Estimates for ideal, clean interfaces

Within ML-r2SCAN+rVV10, CsCl-type NdCd(110)/cubic ThN(100) is found to have a work of interfacial separation of 1.77 J/m2.
tetragonal CuAl2(211)/monoclinic MoO2(100) was studied in ML-r2SCAN+rVV10, where its work of interfacial separation equals 1.81 J/m2.
Within ML-r2SCAN+rVV10, I4/mmm Y2BiO2(001) on I-42d CuBSe2(110) (remark: this method failed a lab check: work of separation) is found to have a work of interfacial separation of 1.89 J/m2.
P6/mmm YB2(10-11) on P-3m1 HfS2(0001) was studied in ML-r2SCAN+rVV10 (remark: this method failed a lab check: work of separation), where its work of interfacial separation equals 1.21 J/m2.
Within ML-r2SCAN+rVV10, kesterite Cu2ZnSnS4(100)/rhombohedral CdCN2(01-12) is found to have a work of interfacial separation of 0.34 J/m2.
Within ML-r2SCAN+rVV10, Pnma CoB(210) on Pm-3m NdCd(100) is found to have a work of interfacial separation of 3.67 J/m2.
orthorhombic Nb2C(011)/D022 NbGa3(001) was studied in ML-r2SCAN+rVV10, where its work of interfacial separation equals 2.98 J/m2.
Within ML-r2SCAN+rVV10, orthorhombic PtGe2(101)/cubic ScNiBi(110) (remark: this method failed a lab check: work of separation) is found to have a work of interfacial separation of 1.93 J/m2.
Cu(111) on a B-ended MgB2(0001) (aluminium diboride structure) substrate was studied in ML-r2SCAN+rVV10 (remark: this method has passed no lab check, and failed one on pairs that react), where its work of separation (WoS) equals 4.03 J/m2.
orthorhombic Ru2Si(100)/fcc Ag(110) was studied in ML-r2SCAN+rVV10, where its work of interfacial separation equals 2.95 J/m2.
Within ML-r2SCAN+rVV10, P4/nmm BaHBr(001) on Pnma SrZnO2(100) is found to have a work of interfacial separation of 0.3 J/m2.
cubic YIr2(100)/hexagonal ScB2(0001) was studied in ML-r2SCAN+rVV10, where its work of interfacial separation equals 4.98 J/m2.